Estimated by a model fitted to DFT

With ML-estimated r2SCAN+rVV10, we obtain for a film of orthorhombic Pt2Ge3(100) on tetragonal BaTe2(100) (remark: this method failed a lab check: work of separation) a work of separation of 1.2 J/m².